Machine-learning estimates, not calculations

Compound & Theory & Remark & Work of separation per unit area [J/m²] \\
\hline
niobium monoboride (010)/cesium hexafluorogermanate (111) & surrogate r2SCAN+rVV10 & this method failed a lab check: work of separation & 0.5 \\
zirconium disulfide (0001)/strontium zinc oxide (101) & surrogate r2SCAN+rVV10 & - & 0.5 \\
hexagonal lanthanum(0001)/thallium bromide (110) & surrogate r2SCAN+rVV10 & this method failed a lab check: work of separation & 1.2 \\
Mo3B2(201)/vanadium monoboride (010) & surrogate r2SCAN+rVV10 & - & 5.4 \\
palladium ditelluride (0001)/Zr3GeO8(001) & surrogate r2SCAN+rVV10 & this method failed a lab check: work of separation & 0.4 \\
YCo5(10-10)/V3Sb(100) & surrogate r2SCAN+rVV10 & - & 4.5 \\
barium metasilicate (001)/BaMg2As2(10-11) & surrogate r2SCAN+rVV10 & - & 0.6 \\
silver gallium sulfide (101)/lithium selenide (110) & surrogate r2SCAN+rVV10 & - & 0.9 \\